* cesium tellurium chloride (110)/copper gallium diselenide (110) heterojunction: ML-r2SCAN+rVV10 with HSE06 band edges valence-band edge of Cs2TeCl6 above that of CuGaSe2 -2.23 eV
* CsAuCl3(100)/Bi4Te3(10-14) heterojunction: ML-r2SCAN+rVV10 with HSE06 band edges valence-band edge of CsAuCl3 above that of Bi4Te3 -0.94 eV
* magnesium ditelluride (110)/cadmium telluride (110) heterojunction: ML-r2SCAN+rVV10 with HSE06 band edges valence-band edge of MgTe2 above that of CdTe -0.04 eV
* P42/mnm TiO2(100) on C2/m As2Te3(001): ML-r2SCAN+rVV10 with HSE06 band edges valence-band edge of TiO2 above that of As2Te3 -2.92 eV
* F-43m LiZnN(110) on F-43m InP(110): ML-r2SCAN+rVV10 with HSE06 band edges valence-band edge of LiZnN above that of InP 0.00 eV
* P-3m1 Pr2O3(01-11) on P63mc ZnO(10-10): ML-r2SCAN+rVV10 with HSE06 band edges (remark: 4f levels left out) valence-band edge of Pr2O3 above that of ZnO -0.08 eV
* Fm-3m Ar(111) on Pna21 ZnCl2(010): ML-r2SCAN+rVV10 with HSE06 band edges valence-band edge of Ar above that of ZnCl2 -2.04 eV
* Pnma SrHfO3(001) on P4mm BaTiO3(210): ML-r2SCAN+rVV10 with HSE06 band edges valence-band edge of SrHfO3 above that of BaTiO3 -0.69 eV
* Rb2P3(111)/bismuth telluride (0001) heterojunction: ML-r2SCAN+rVV10 with HSE06 band edges valence-band edge of Rb2P3 above that of Bi2Te3 1.03 eV
* Pna21 MgGeN2(100) on P-4m2 Ga2AsP(001) [zincblende (100)]: ML-r2SCAN+rVV10 with HSE06 band edges valence-band edge of MgGeN2 above that of Ga2AsP -1.42 eV
* boron oxide (01-11)/nickel tungstate (120) heterojunction: ML-r2SCAN+rVV10 with HSE06 band edges valence-band edge of B2O3 above that of NiWO4 -1.49 eV
* R-3m GeSb2Te4(0001) on P63mc Al4SiC4(10-10): ML-r2SCAN+rVV10 with HSE06 band edges valence-band edge of GeSb2Te4 above that of Al4SiC4 0.87 eV
* P42/mnm MgF2(100) on Pmc21 AlGaN2(100) [wurtzite (11-20)]: ML-r2SCAN+rVV10 with HSE06 band edges valence-band edge of MgF2 above that of AlGaN2 -4.04 eV
* C2/m ZnV2O6(001) on R-3m KErTe2(10-14): ML-r2SCAN+rVV10 with HSE06 band edges (remark: 4f levels left out) valence-band edge of ZnV2O6 above that of KErTe2 -3.09 eV
* yttrium oxyfluoride (0001)/magnesium cyanamide (01-12) heterojunction: ML-r2SCAN+rVV10 with HSE06 band edges valence-band edge of YOF above that of MgCN2 -1.62 eV
* zinc chromite (100)/cubic zinc sulfide (110) heterojunction: ML-r2SCAN+rVV10 with HSE06 band edges valence-band edge of ZnCr2O4 above that of ZnS -0.72 eV
* cadmium diphosphide (100)/RbTbS2(10-14) heterojunction: ML-r2SCAN+rVV10 with HSE06 band edges (remark: 4f levels left out) valence-band edge of CdP2 above that of RbTbS2 1.12 eV
* Pnma LaAsTe(001) on I-42d CaGeN2(110): ML-r2SCAN+rVV10 with HSE06 band edges valence-band edge of LaAsTe above that of CaGeN2 1.52 eV
* cubic germanium telluride (111)/copper niobium selenide (110) heterojunction: ML-r2SCAN+rVV10 with HSE06 band edges valence-band edge of GeTe above that of Cu3NbSe4 1.08 eV
* CuBSe2(101)/magnesium telluride (11-20) heterojunction: ML-r2SCAN+rVV10 with HSE06 band edges valence-band edge of CuBSe2 above that of MgTe 0.87 eV
* yttrium iodide (0001)/indium phosphide (100) heterojunction, coincidence cell 4: ML-r2SCAN+rVV10 with HSE06 band edges valence-band edge of YI3 above that of InP -2.07 eV
* barium stannate (100)/iridium triphosphide (100) heterojunction: ML-r2SCAN+rVV10 with HSE06 band edges valence-band edge of BaSnO3 above that of IrP3 -3.03 eV
* aluminum nitride (11-20)/thallium bromide (110) heterojunction: ML-r2SCAN+rVV10 with HSE06 band edges valence-band edge of AlN above that of TlBr -0.56 eV
* yttrium fluoride (010)/Ba4Ta2O9(10-12) heterojunction: ML-r2SCAN+rVV10 with HSE06 band edges valence-band edge of YF3 above that of Ba4Ta2O9 -3.84 eV